Surrogate-model predictions

Task: estimate the ML-estimated r2SCAN+rVV10 result for a film of cubic LaRh2(111) on ilmenite-type CaSnO3(0001) (remark: this method failed a lab check: work of separation).
Answer: work of separation per unit area 1.87 J/m2

Task: estimate the ML-estimated r2SCAN+rVV10 result for a film of CuAu(101) on ζ-Fe2N-structured W2C(101) (remark: this method has passed no lab check, and failed one on pairs that react).
Answer: interface separation energy 3.16 J/m2

Q: What does ML-estimated r2SCAN+rVV10 give for a film of tetragonal WSi2(001) on δ-Ni2Si(001)?
A: The work of separation per unit area is 3.79 J/m2.

Task: estimate the ML-estimated r2SCAN+rVV10 result for a film of hexagonal FeSn(20-21) on rhombohedral GaF3(01-12) (remark: this method failed a lab check: work of separation).
Answer: work of separation per unit area 0.57 J/m2

Task: estimate the ML-estimated r2SCAN+rVV10 result for a film of skutterudite CoSb3(110) on rhombohedral RbYS2(10-14).
Answer: work of separation per unit area 0.68 J/m2

Task: estimate the ML-estimated r2SCAN+rVV10 result for a film of hexagonal Hf(0001) on tetragonal Sr2TiO4(001) (remark: this method failed a lab check: work of separation).
Answer: work of separation per unit area 1.58 J/m2

Q: What does ML-estimated r2SCAN+rVV10 give for P63/mmc NiSb(10-10) on Fd-3m ZrW2(110)?
A: The work of separation per unit area is 3.13 J/m2.

Q: What does ML-estimated r2SCAN+rVV10 give for Fm-3m K2SiF6(110) on R-3m Ba3As2O8(01-12)?
A: The work of separation per unit area is 0.78 J/m2.